# Learned estimates of DFT results for real and hypothetical materials

Within ML-r2SCAN, Zn2Sb2O7 (Fd-3m, no. 227) is found to have a dimensionless Fröhlich hole–phonon coupling constant of 5.
Within ML-r2SCAN, Na3As (P63/mmc) is found to have a dimensionless Fröhlich hole–phonon coupling constant of 2.1.
Within ML-r2SCAN, Na3Li3Y2S6 (Cm, no. 8) is found to have a dimensionless Fröhlich hole–phonon coupling constant of 2.9.
Within ML-r2SCAN, SrRu2O4 (Pnma, no. 62) is found to have a dimensionless Fröhlich hole–phonon coupling constant of 1.6.
Al2AsP (P-4m2) was studied in ML-r²SCAN+rVV10 and r²SCAN, where its dimensionless Fröhlich hole–phonon coupling constant equals 0.31.
AgLu5Se4S4 (P-42m, no. 111) was studied in ML-r2SCAN, where its dimensionless Fröhlich hole–phonon coupling constant equals 1.7.
Within ML-r2SCAN, CuBa2InS4 (I-42m, no. 121) is found to have a dimensionless Fröhlich hole–phonon coupling constant of 2.4.
Lu2Al3Ga3Sb4P4 (Cm, no. 8) was studied in ML-r2SCAN, where its dimensionless Fröhlich hole–phonon coupling constant equals 0.31.
Sr5(BO3)3Br (C2221, no. 20) was studied in ML-r2SCAN, where its dimensionless Fröhlich hole–phonon coupling constant equals 8.
YBi3Mo2O12 (C2/c, no. 15) was studied in ML-r2SCAN, where its dimensionless Fröhlich hole–phonon coupling constant equals 5.
Within ML-r²SCAN+rVV10 and r²SCAN, Na2Tl3Br6Cl3 (Cc) is found to have a dimensionless Fröhlich hole–phonon coupling constant of 7.
Within ML-r2SCAN, Bi2Ga8O15 (P-1, no. 2) is found to have a dimensionless Fröhlich hole–phonon coupling constant of 7.
BaMg2Ti2O7 (Imm2, no. 44) was studied in ML-r2SCAN, where its dimensionless Fröhlich hole–phonon coupling constant equals 4.
Within ML-r2SCAN, NdZnAsO (P-1, no. 2) is found to have a dimensionless Fröhlich hole–phonon coupling constant of 1.1.
Mg2Zn3Se5 (I-4m2, no. 119) was studied in ML-r²SCAN+rVV10 and r²SCAN, where its dimensionless Fröhlich hole–phonon coupling constant equals 1.2.
BaHf2NF7 (P-1, no. 2) was studied in ML-r2SCAN, where its dimensionless Fröhlich hole–phonon coupling constant equals 13.